Properties predicted by machine learning for possibly hypothetical materials (not first-principles results):

Calculations on AgF5Se in Pnma, #62 with ML-r²SCAN with spin–orbit coupling yield a k-linear conduction-band spin-splitting coefficient of 0.0000 eV Å.
With ML-r²SCAN with spin–orbit coupling, we obtain for KSc(SO4)2 in P-3m1 a k-linear conduction-band spin-splitting coefficient of 0.0000 eV Å.